Surrogate-model predictions

## cubic LaPd₃(111)/tetragonal Bi₂O₂Te(112)
ML-r2SCAN+rVV10 results
remark: this method failed a lab check: work of separation
work of separation: 1.81 J/m²

## La(001) on top of Zr-terminated Zr₂SnC(0001) (211 MAX structure)
ML-r2SCAN+rVV10 results
remark: this method has passed no lab check, and failed one on pairs that react
work of separation: 2.32 J/m²

## cubic GaSb(110)/tetragonal CuInS₂(101)
ML-r2SCAN+rVV10 results
work of separation: 0.74 J/m²

## Pm-3m SmRh(100) on Pa-3 MgTe2(100)
ML-r2SCAN+rVV10 results
remark: this method failed a lab check: work of separation
work of separation: 2.38 J/m²

## P-4m2 AlInP2(100) [zincblende (110)] on F-43m SiGe(110)
ML-r2SCAN+rVV10 results
work of separation: 2.55 J/m²

## Sn(100) on LaInO3(001) (orthorhombic perovskite structure)
ML-r2SCAN+rVV10 results
remark: this method failed a lab check: a work of adhesion's change between two substrates
work of separation: 0.9 J/m²

## Pnma TiSi(110) on I-43m Pd16S7(110)
ML-r2SCAN+rVV10 results
work of separation: 3.43 J/m²

## Fm-3m LaH2(111) on P63/mmc AuSn(0001)
ML-r2SCAN+rVV10 results
work of separation: 2.06 J/m²